Surrogate-model predictions

monoclinic ZrO2, one Nb atom in place of a host Zr atom and a single Zr atom replacing O side by side by ML-HSE06 -> binding energy (positive if they attract) (Nb_Zr(-1) + Zr_O(0) → Nb_Zr–Zr_O(-1)) 1.48 eV
ZnO (space group P63mc), sulfur migration by the interstitial mechanism, wurtzite, charge -2 by ML-predicted HSE06 -> long-range migration barrier 1.09 eV
alpha-Al2O3 (space group R-3c), single Lu atom replacing Al and one N atom in place of a host O atom on neighbouring sites by estimated HSE06 -> pair binding energy (Lu_Al(0) + N_O(-1) → Lu_Al–N_O(-1)) -0.2 eV
monoclinic HfO2, substitutional Na on the Hf sublattice beside B on the Hf site by estimated HSE06 -> fixed-charge binding energy (q = -4) 0.22 eV
zinc blende GaAs, vanadium interstitial defect adjacent to Se incorporated on the As sublattice by ML-predicted HSE06 -> pair binding energy (> 0 is attractive) for Se_As^• + vanadium_i^× + e⁻ ⇌ (Se_As–vanadium_i)^× 0.36 eV
rutile GeO2, complex of Zn at a Ge site and a H interstitial by surrogate HSE06 -> binding energy (positive if they attract) (Zn_Ge(-2) + H_i(+1) → Zn_Ge–H_i(-1)) 1.33 eV
4H-SiC, substitutional Si on the C sublattice paired with a Zr_C substitution by ML-predicted HSE06 -> Fermi-level-dependent binding energy at the conduction band's bottom 0.06 eV
alpha-quartz SiO2 (space group P3221), one B atom in place of a host Si atom in the first coordination shell of the Hf-on-Si substitution by ML-estimated HSE06 -> binding energy (positive if they attract) (B_Si(-1) + Hf_Si(0) → B_Si–Hf_Si(-1)) 0.31 eV
wurtzite GaN (space group P6_3mc, #186), complex of carbon on the nitrogen site and a vanadium interstitial by estimated HSE06 (remark: shallow levels aren't counted) -> trap level E_t − E_v (+/2+) 1.97 eV
silicon, interstitial Be next to interstitial Co by surrogate HSE06 -> binding energy at E_F = the valence band's top -0.5 eV
InGaZnO4 (space group P2/m), interstitial Mn next to interstitial vanadium (V, which isn't a vacancy), an ordered alloy by ML-predicted DFT-HSE06 (remark: shallow levels aren't counted) -> trap level Et − Ev (3+/2+) 1.85 eV
Hf0.5Zr0.5O2 in hafnia's polar orthorhombic form, with Hf and Zr in alternate (001) planes, single Ba atom replacing Zr directly beside a single Ta atom replacing Hf by ML-HSE06 (remark: shallow levels aren't counted) -> thermodynamic charge transition level (-4/-5) from the valence band 5.38 eV
beta-Ga2O3 (space group C2/m), substitutional Fe on the Ga site and one Hf atom in place of a host Ga atom on neighbouring sites by estimated HSE06 -> charge-conserving binding energy for Fe_Ga(-1) + Hf_Ga(+1) → Fe_Ga–Hf_Ga(0) 0.61 eV
YOF, interstitial Pd atoms carrying total charge +1, rhombohedral by ML-predicted r2SCAN -> migration barrier 1.65 eV
ZrSiO4 (space group I41/amd), Sb_Zr-Y_Si complex by estimated HSE06 -> binding energy associated with Sb_Zr(-1) + Y_Si(-1) → Sb_Zr–Y_Si(-2) 0.03 eV
bulk 2H-WSe2, Ti interstitial in the +2 charge state by ML-predicted r2SCAN -> migration energy 1.5 eV